Machine-learning estimates, not calculations

## wurtzite BeO [No. 186], (Co_i–Se_O) defect complex
surrogate HSE06 results
binding energy (positive if they attract) (Se_O(0) + Co_i(0) → Se_O–Co_i(0)): 0.87 eV

## ordered Hf0.5Zr0.5O2 [No. 7], (F_i–Ca_Zr) defect complex, ordered mixed crystal
ML-estimated HSE06 results
binding energy (positive if they attract) (Ca_Zr(0) + F_i(0) → Ca_Zr–F_i(0)): 1.37 eV

## h-BN [P63/mmc], As on B's site next to interstitial Na
ML-estimated HSE06 results
binding energy (positive if they attract) (As_B(+1) + Na_i(+1) → As_B–Na_i(+2)): -0.58 eV

## sinoite (Si2N2O), (Li_i–O_N) defect complex
ML-HSE06 results
remark: shallow levels aren't counted
transition level below conduction band (0/-2): 1.35 eV

## 4H-SiC, (Si_i–Ni_i) defect complex
estimated HSE06 results
binding energy (positive if they attract) (Ni_i(0) + Si_i(-1) → Ni_i–Si_i(-1)): 1.52 eV

## zinc-blende GaAs [No. 216], chlorine–vacancy pair moving on the arsenic sublattice, charge state +3
ML-predicted r2SCAN results
migration barrier: 2.35 eV

## cubic Y2O3, (N_i–Ge_Y) defect complex
ML-HSE06 results
binding energy (positive if they attract) (Fermi level at mid-gap): 1.37 eV

## alpha-quartz SiO2, (F_i–Nb_Si) defect complex
ML-HSE06 results
binding energy (positive if they attract) (Nb_Si(+1) + F_i(-1) → Nb_Si–F_i(0)): 2.06 eV

## 2H-WSe2, (Cl_Se–C_Se) defect complex
surrogate HSE06 results
binding energy (positive if they attract) (C_Se(-1) + Cl_Se(+1) → C_Se–Cl_Se(0)): 0.63 eV

## monoclinic ZrO2 [No. 14], migration of the niobium interstitial, charge state 0
estimated HSE06 results
migration barrier: 2.46 eV

## wurtzite GaN, (F_N–C_N) defect complex
surrogate HSE06 results
binding energy (positive if they attract) (Fermi level at mid-gap): 1.12 eV

## diamond cubic Si [Fd-3m], Li on Si's site next to interstitial H
ML-HSE06 results
binding energy (positive if they attract) (between neutral defects): 2.21 eV

## cubic GaP, (V_Ga–Fe_Ga) defect complex
estimated HSE06 results
remark: shallow levels aren't counted
transition level above valence band (+1/0): 0.08 eV

## β-Ga2O3 [No. 12], migration of the antimony interstitial, charge state -1
surrogate r2SCAN results
migration barrier: 0.76 eV

## zinc-blende InP, (H_i–C_i) defect complex
surrogate HSE06 results
remark: shallow levels aren't counted
transition level above valence band (0/-1): 1.33 eV

## rhombohedral LaAlO3 [No. 167], migration of the molybdenum interstitial, charge state +3
ML-predicted r2SCAN results
migration barrier: 2.06 eV

## HfO2 [Pca21], Pd migration by the interstitial mechanism, polar orthorhombic, charge +2
surrogate r2SCAN results
migration barrier: 2.28 eV

## zinc-blende SiGe [F-43m], N on Ge's site next to interstitial Mn, an ordered alloy
ML-predicted HSE06 results
remark: shallow levels aren't counted
transition level above valence band (+1/0): 0.46 eV

## cubic scandia [Ia3̄], complex of Li substituting for Sc and Na substituting for Sc
ML-HSE06 results
binding energy (positive if they attract) (Li_Sc(-2) + Na_Sc(-2) → Li_Sc–Na_Sc(-4)): -0.88 eV

## periclase (MgO), (O_Mg–C_O) defect complex
estimated HSE06 results
remark: shallow levels aren't counted
transition level above valence band (0/-1): 3.9 eV

## A-La2O3, (C_La–As_La) defect complex
ML-HSE06 results
binding energy (positive if they attract) (As_La(+2) + C_La(+1) → As_La–C_La(+3)): 0.89 eV

## alpha-Ge, (K_i–V_Ge) defect complex
ML-HSE06 results
binding energy (positive if they attract) (between neutral defects): 1.51 eV

## rutile SnO2 [No. 136], (Li_Sn–C_O) defect complex
ML-predicted HSE06 results
remark: shallow levels aren't counted
transition level above valence band (+1/-1): 2.52 eV

## cubic diamond (C), (N_i–V_C) defect complex
ML-predicted HSE06 results
binding energy (positive if they attract) (v_C(+1) + N_i(+1) → v_C–N_i(+2)): 5.91 eV